formula	space group	case	method	result
ordered K0.375Rb0.5Na1.125LiSb	P-1, no. 2	-	ML-r²SCAN+SOC	conduction spin splitting 0.0 meV
PrGeF6	P-1, no. 2	evaluated at temperature T = 300 K	ML-r²SCAN+U	lattice thermal conductivity (c) 1.42 W/(m K)
Sr2Ti5Mn6Zn2Ag3	R3m, no. 160	-	ML-r2SCAN	interband ε2 (1.5 eV) 23.9
FrGaMo2O8	P-3	-	ML-r²SCAN+U	hole density of states mass 10.9 m_e
Pd7ZnAs2	I4/mmm, no. 139	-	ML-r2SCAN	elastic constant (C13) 134 GPa
ScFe2Si2	I4/mmm, no. 139	-	ML-r2SCAN	Debye temperature of the mean phonon frequency 498 K
PdAg4Ga	P-3m1, no. 164	-	ML-r2SCAN	interband ε2 (0.75 eV) 33.5
KTl2InCl6	P21/c, no. 14	-	ML-r2SCAN	r2SCAN gap without the coupling 3.94 eV